Machine-learning estimates, not calculations

Compound; Functional; Remark; Result
hexagonal AlN(10-10) deposited on orthorhombic KO(111); ML-r2SCAN+rVV10; -; work per unit area to separate the interface into two free surfaces 0.67 J m⁻²
TiN(001) on top of ZrO2-terminated BaZrO3(001); ML-r2SCAN+rVV10; this method failed a lab check: a work of adhesion's change between two substrates; reversible work per unit area to separate the interface into two free surfaces 1.01 J m⁻²
cubic RbCaF3(110) deposited on cubic DyNiSb(110); ML-r2SCAN+rVV10; -; work per unit area to separate the interface into two free surfaces 1.28 J m⁻²
P42/nmc Nb4O5(100) on F-43m InSb(110); ML-r2SCAN+rVV10; this method failed a lab check: work of separation; work per unit area to separate the interface into two free surfaces 1.96 J m⁻²
F-43m AlAs(100) on R-3 La4Ti3O12(10-14); ML-r2SCAN+rVV10; -; work per unit area to separate the interface into two free surfaces 2.06 J m⁻²
cubic RhSi(100) deposited on cubic Ta(100); ML-r2SCAN+rVV10; -; work per unit area to separate the interface into two free surfaces 4.38 J m⁻²
orthorhombic Cu3Ge(001) deposited on tetragonal RbAlF4(100); ML-r2SCAN+rVV10; this method failed a lab check: work of separation; work per unit area to separate the interface into two free surfaces 0.37 J m⁻²
cubic YbIn(111) deposited on orthorhombic SrCaSn(100); ML-r2SCAN+rVV10; this method failed a lab check: work of separation; work per unit area to separate the interface into two free surfaces 1.61 J m⁻²
tetragonal CoPt(100) deposited on tetragonal Pd4Se(100); ML-r2SCAN+rVV10; -; work per unit area to separate the interface into two free surfaces 3.61 J m⁻²
hexagonal RhTe(10-11) deposited on trigonal Nd2O3(01-11); ML-r2SCAN+rVV10; this method failed a lab check: work of separation; work per unit area to separate the interface into two free surfaces 1.2 J m⁻²
hexagonal LiPd(0001) deposited on cubic ZnTe(111)A; ML-r2SCAN+rVV10; this method failed a lab check: work of separation; work per unit area to separate the interface into two free surfaces 1.08 J m⁻²
Fm-3m LiBr(110) on I-42d ZnGeP2(110); ML-r2SCAN+rVV10; -; work per unit area to separate the interface into two free surfaces 0.62 J m⁻²
Sr(111) on top of SrF2(111); ML-r2SCAN+rVV10; this method failed a lab check: a work of adhesion's change between two substrates; reversible work per unit area to separate the interface into two free surfaces 0.49 J m⁻²
cubic NbC(100) deposited on cubic TbMg(100); ML-r2SCAN+rVV10; -; work per unit area to separate the interface into two free surfaces 2.44 J m⁻²
orthorhombic PtSi(101) deposited on hexagonal CdS(10-10); ML-r2SCAN+rVV10; this method failed a lab check: work of separation; work per unit area to separate the interface into two free surfaces 1.1 J m⁻²
Pm-3m CsAu(110) on F-43m ScNiBi(110); ML-r2SCAN+rVV10; -; work per unit area to separate the interface into two free surfaces 1.22 J m⁻²